1. tetragonal ordered Ba$_{1.5}$Ca$_{0.5}$Zn (#99): ML-r2SCAN estimated band gap 0.00 eV